* monoclinic TiHf9O20 (No. 12): ML-DFT (r2SCAN) (remark: without LO-TO splitting) ω_max(Γ) 792 cm^-1
* Ba7Y3O2 (Cmmm), (100) surface: ML-DFT (r2SCAN) E_surf 0.35 J/m2
* monoclinic Sn2GeSi (No. 10), temperature: 300: ML-DFT (r2SCAN) isotropic average of the lattice thermal conductivity tensor at room temperature without isotopic disorder (phonon Boltzmann equation, r2SCAN meta-GGA) 36 W/m-K
* (102)-oriented tetragonal MgBeTe2 surface (No. 122): ML-r2SCAN+rVV10 ionisation energy 5.79 eV
* amorphous Ag15S54Si31: ML-r2SCAN+rVV10 (remark: a learned potential made the glass) density 3.13 g cm⁻³
* tetragonal PuP2WO9 (No. 99): ML-r2SCAN+U estimated bandgap energy 1.00 eV
* monoclinic LiKAl2TiSi3O12 (No. 4): ML-hybrid DFT (HSE06) estimated bandgap energy 5.97 eV
* amorphous Sb6Se75Te19: ML-r2SCAN+rVV10 (remark: a learned potential made the glass) density 4.75 g cm⁻³